formula, symmetry, theory, electronic part of the polarisability (αel) [Å³ per formula unit]
TlLiF4, Cmmm, ML-r²SCAN+U and HSE06, 5.88